ML-DFT-r2SCAN gives Sc6ZrGe6As2Se2 (#10) an absorptance averaged over the solar spectrum in the opaque limit of 49.6 %.

ML-r2SCAN+U gives HfGdO2N (#62) a paramagnetic Curie–Weiss temperature of 2 K.

ML-r2SCAN+rVV10 predicts that amorphous Co50Ti46Al4 oxide (remark: a learned potential made the glass) has a bond length averaged over all bonds of 1.961 Å.

ML-DFT-r2SCAN predicts that La2Sc4NiRu (Amm2) has a L* value of 78.5.

ML-r2SCAN+rVV10 predicts that TiCrNi8P3Ru2 (#31) has an elastic tensor component C12 of 166 GPa.

ML-DFT-HSE06 predicts that CaSr2O3 (#70) has a predicted smallest direct gap of 4.94 eV.

ML-r2SCAN+rVV10 predicts that In2GeF6 (P-3m1) has a spacing of the two lowest CBs of 1.35 eV.

ML-DFT-r2SCAN gives Zn2CaSi2 (#129) a Fermi-surface rms average of v_F of 9.7 ×10⁵ m/s.

ML-HSE06+SOC gives a Zn0.9375Cd0.0625Se/AlP0.625Sb0.375 heterostructure, (001) orientation, at the in-plane lattice constant of AlAs0.875Sb0.125 a predicted band gap E_g of Zn0.9375Cd0.0625Se of 2.14 eV.

ML-DFT-r2SCAN predicts that Rh2HfAl (I4/mmm) has a Fermi-surface rms average of v_F of 7.75 ×10⁵ m/s.

ML-DFT-r2SCAN gives CrFe4B2Mo7 (#148) an ε_2^inter(2 eV) of 31.9.

ML-DFT-r2SCAN predicts that Co2IrY (#63) has an energetic preference for ferromagnetism over the lowest-lying alternative ordering of 3 meV per magnetic atom.